Values estimated by a neural network.

| Compound | Symmetry | System | Theory | Remark | Result |
|---|---|---|---|---|---|
| PdCu3(100)/Ni3Si(100) | - | - | ML-r2SCAN+rVV10 | this method failed a lab check | work of separation per unit area 4.34 J m⁻² |
| monoclinic Tl3HfBr6 | P21/c | - | ML-r2SCAN+rVV10 | - | effective hole mass 2.76 m₀ |
| monoclinic CsAsF4 | P21 | - | ML-DFT (r2SCAN) | - | effective hole mass 14.3 m₀ |
| Sr0.5Ca0.5Hf0.5Sn0.5O3/PbZr0.5Ti0.5O3 on PrScO3(001) | - | - | an ML model of a dielectric-dependent hybrid + spin-orbit coupling | this method failed a lab check | conduction band discontinuity ΔEc (positive if higher in PbZr0.5Ti0.5O3) -1.95 eV |
| orthorhombic TaSn2TlO8 | Cmmm | - | ML-DFT (r2SCAN) | - | effective hole mass 1.75 m₀ |
| monoclinic HfTl2Se3 | P21/m | N replacing Se | ML-r2SCAN+rVV10 with HSE06 band edges | further charges may be stable | E(+1/0) - E_VBM 0.01 eV |
| monoclinic Sr5Ba10Se3S12 | C2 | - | ML-r2SCAN+rVV10 | - | me* 0.49 m₀ |
| HgSb2 | Pna21 | - | ML-DFT (r2SCAN) | - | me* 0.118 m₀ |